A fitted model's guesses

With an ML model of a dielectric-dependent hybrid + SOC, we obtain for NaTaO₃/Sr₀.₅Ba₀.₅HfO₃ on KTa₀.₂₅Nb₀.₇₅O₃(001) (remark: this method failed a lab check) a valence band offset of NaTaO₃ with respect to Ba₀.₅Sr₀.₅HfO₃ of 0.20 eV.
With an ML model of a dielectric-dependent hybrid + SOC, we obtain for SrHfO₃/KNbO₃ on PbHf₀.₇₅Sn₀.₂₅O₃(001) (remark: this method failed a lab check) a valence band offset of SrHfO₃ with respect to KNbO₃ of -0.70 eV.
Calculations on KTaO3/K0.5Ag0.5SbO3 on NdGaO3(001) with an ML model of a dielectric-dependent hybrid + SOC (remark: this method failed a lab check) yield a valence band offset of KTaO₃ with respect to K₀.₅Ag₀.₅SbO₃ of -0.79 eV.
Calculations on NaTaO₃/SrTi₀.₇₅Zr₀.₂₅O₃ on GdScO₃(001) with an ML model of a dielectric-dependent hybrid + SOC (remark: this method failed a lab check) yield a valence band offset of NaTaO₃ with respect to SrZr₀.₂₅Ti₀.₇₅O₃ of -0.17 eV.
With an ML model of a dielectric-dependent hybrid + SOC, we obtain for Sr₀.₅Ba₀.₅TiO₃/KNbO₃ on LSAT(001) (remark: this method failed a lab check) a valence band offset of Ba₀.₅Sr₀.₅TiO₃ with respect to KNbO₃ of 0.35 eV.
Calculations on Ca₀.₅Pb₀.₅Zr₀.₅Hf₀.₅O₃/SrHfO₃ on KTaO₃(001) with an ML model of a dielectric-dependent hybrid + SOC (remark: this method failed a lab check) yield a valence band offset of Ca₀.₅Pb₀.₅Zr₀.₅Hf₀.₅O₃ with respect to SrHfO₃ of 1.54 eV.
With an ML model of a dielectric-dependent hybrid + SOC, we obtain for BiAlO₃/Na₀.₅K₀.₅SbO₃ on NaSbO₃(001) (remark: this method failed a lab check) a valence band offset of BiAlO₃ with respect to K₀.₅Na₀.₅SbO₃ of 1.49 eV.
With an ML model of a dielectric-dependent hybrid + SOC, we obtain for β-Ga₁.₂₅Al₀.₇₅O₃/β-AlGaO₃ on β-Al₀.₂₅In₀.₂₅Ga₁.₅O₃(010) (remark: this method failed a lab check) a valence band offset of β-Al₀.₇₅Ga₁.₂₅O₃ with respect to β-AlGaO₃ of 0.03 eV.
Calculations on LaGaO₃/Sr₀.₅Pb₀.₅Sn₀.₇₅Ti₀.₂₅O₃ on NdScO₃(001) with an ML model of a dielectric-dependent hybrid + SOC (remark: this method failed a lab check) yield a valence band offset of LaGaO₃ with respect to Sr₀.₅Pb₀.₅Sn₀.₇₅Ti₀.₂₅O₃ of -0.65 eV.
Calculations on NaSbO₃/SrSn₀.₇₅Hf₀.₂₅O₃ on IrAlSe₃(001) with an ML model of a dielectric-dependent hybrid + SOC (remark: this method failed a lab check) yield a valence band offset of NaSbO₃ with respect to SrHf₀.₂₅Sn₀.₇₅O₃ of -0.22 eV.
Calculations on SrSn₀.₅Hf₀.₅O₃/NaSb₀.₅Ta₀.₅O₃ on Sr₀.₅Ca₀.₅HfO₃(001) with an ML model of a dielectric-dependent hybrid + SOC (remark: this method failed a lab check) yield a valence band offset of SrHf₀.₅Sn₀.₅O₃ with respect to NaTa₀.₅Sb₀.₅O₃ of -0.25 eV.
With an ML model of a dielectric-dependent hybrid + SOC, we obtain for CaTi₀.₅Sn₀.₅O₃/Pb₀.₅Ba₀.₅TiO₃ on SrTiO₃(001) (remark: this method failed a lab check) a valence band offset of CaSn₀.₅Ti₀.₅O₃ with respect to Ba₀.₅Pb₀.₅TiO₃ of -1.55 eV.
Calculations on SrSnO₃/LaScO₃ on Sr₀.₅Pb₀.₅Sn₀.₇₅Ti₀.₂₅O₃(001) with an ML model of a dielectric-dependent hybrid + SOC (remark: this method failed a lab check) yield a valence band offset of SrSnO₃ with respect to LaScO₃ of -0.70 eV.
With an ML model of a dielectric-dependent hybrid + SOC, we obtain for K0.5Ag0.5NbO3/Ca0.5Pb0.5SnO3 on SrHf0.75Ti0.25O3(001) (remark: this method failed a lab check) a valence band offset of K₀.₅Ag₀.₅NbO₃ with respect to Ca₀.₅Pb₀.₅SnO₃ of -0.30 eV.
With an ML model of a dielectric-dependent hybrid + SOC, we obtain for AgSbO₃/Sr₀.₅Ba₀.₅HfO₃ on Ba₀.₅Pb₀.₅ZrO₃(001) (remark: this method failed a lab check) a valence band offset of AgSbO₃ with respect to Ba₀.₅Sr₀.₅HfO₃ of 0.94 eV.
Calculations on Na₀.₅K₀.₅TaO₃/Pb₀.₅Sr₀.₅ZrO₃ on La₀.₅Bi₀.₅LuO₃(001) with an ML model of a dielectric-dependent hybrid + SOC (remark: this method failed a lab check) yield a valence band offset of K₀.₅Na₀.₅TaO₃ with respect to Sr₀.₅Pb₀.₅ZrO₃ of -0.72 eV.